Approximate values from a learned model for known or invented materials (not simulated directly).

With ML-HSE06+SOC, we obtain for the InₓGa₁₋ₓAs (x = 0.1875)/InₓAl₁₋ₓAs (x = 0.6875) heterojunction on InP(001) (remark: this method failed a lab check) a conduction band lineup (In₀.₆₈₇₅Al₀.₃₁₂₅As measured from In₀.₁₈₇₅Ga₀.₈₁₂₅As) of 0.18 eV.

With ML-HSE06+SOC, we obtain for the AlₓGa₁₋ₓN (x = 0.625)/cadmium oxide heterojunction on GaN(0001) (remark: this method failed a lab check) a conduction band lineup (CdO measured from Al₀.₆₂₅Ga₀.₃₇₅N) of -1.58 eV.

Calculations on the In₀.₃₁₂₅Al₀.₆₈₇₅As₀.₉₃₇₅P₀.₀₆₂₅/Zn₀.₃₇₅Cd₀.₁₈₇₅Mg₀.₄₃₇₅S₀.₃₇₅Se₀.₆₂₅ heterojunction on GaP₀.₃₇₅Sb₀.₆₂₅(001) with ML-HSE06+SOC (remark: this method failed a lab check) yield a conduction band lineup (Zn₀.₃₇₅Cd₀.₁₈₇₅Mg₀.₄₃₇₅S₀.₃₇₅Se₀.₆₂₅ measured from In₀.₃₁₂₅Al₀.₆₈₇₅As₀.₉₃₇₅P₀.₀₆₂₅) of -0.26 eV.

With ML-HSE06+SOC, we obtain for the HgₓMg₁₋ₓSe (x = 0.3125)/ZnS₁₋ₓTeₓ (x = 0.8125) heterojunction on ZnTe(001) (remark: this method failed a lab check) a conduction band lineup (ZnS₀.₁₈₇₅Te₀.₈₁₂₅ measured from Hg₀.₃₁₂₅Mg₀.₆₈₇₅Se) of 0.83 eV.

With ML-HSE06+SOC, we obtain for the ZnₓMg₁₋ₓSe (x = 0.875)/InₓGa₁₋ₓAs (x = 0.0625) heterojunction on InP(001) (remark: this method failed a lab check) a conduction band lineup (In₀.₀₆₂₅Ga₀.₉₃₇₅As measured from Zn₀.₈₇₅Mg₀.₁₂₅Se) of -0.44 eV.

With ML-HSE06+SOC, we obtain for the InₓAl₁₋ₓP (x = 0.625)/AlₓGa₁₋ₓAs (x = 0.5) heterojunction on GaAs(001) (remark: this method failed a lab check) a conduction band lineup (Al₀.₅Ga₀.₅As measured from In₀.₆₂₅Al₀.₃₇₅P) of 0.11 eV.

With ML-HSE06+SOC, we obtain for MgTe/Hg0.1875Mg0.8125Te on CdTe(001) (remark: this method failed a lab check) a conduction band lineup (Hg₀.₁₈₇₅Mg₀.₈₁₂₅Te measured from MgTe) of -0.63 eV.

Calculations on Zn0.5Cd0.5Se/AlAs0.8125P0.1875 on AlAs(001) with ML-HSE06+SOC (remark: this method failed a lab check) yield a conduction band lineup (AlAs₀.₈₁₂₅P₀.₁₈₇₅ measured from Zn₀.₅Cd₀.₅Se) of 0.50 eV.